ML estimates for real and hypothetical materials (not first-principles results).

Calculations on amorphous Zr52Fe24H18O6 at 2.185 g/cm³ with ML-r2SCAN+rVV10 (remark: a learned potential made the glass) yield a per-atom formation energy of -0.35 eV/atom.
Calculations on a-Al$_{0.55}$Hf$_{0.45}$O$_{0.792}$N$_{0.622}$ with ML-r2SCAN+rVV10 (remark: a learned potential made the glass) yield a per-atom formation energy of -2.55 eV/atom.
Calculations on a-Si$_{93}$O$_{7}$ (density 2.364 g/cm³) with ML-r2SCAN+rVV10 (remark: a learned potential made the glass) yield a per-atom formation energy of -0.03 eV/atom.
With ML-r2SCAN+rVV10, we obtain for amorphous 32.5In$_{2}$O$_{3}$–34.4HfO$_{2}$–33.1SiO$_{2}$ (mol%) (remark: a learned potential made the glass) a per-atom formation energy of -2.63 eV/atom.
Calculations on amorphous Ba$_{87}$Hf$_{13}$ alloy with ML-r²SCAN (remark: a learned potential made the glass) yield a per-atom formation energy of -0.03 eV/atom.
With ML-r2SCAN+rVV10, we obtain for amorphous 38.9Ga$_{2}$O$_{3}$–61.1ZrO$_{2}$ (mol%) (remark: a learned potential made the glass) a per-atom formation energy of -2.80 eV/atom.
With ML-r2SCAN+rVV10, we obtain for amorphous 51.5In$_{2}$O$_{3}$–39.4TeO$_{2}$–9.1SiO$_{2}$ (mol%) (remark: a learned potential made the glass) a per-atom formation energy of -1.76 eV/atom.
Calculations on amorphous Fe$_{71}$Co$_{17}$Ta$_{12}$ alloy with ML-r²SCAN (remark: a learned potential made the glass) yield a per-atom formation energy of 0.10 eV/atom.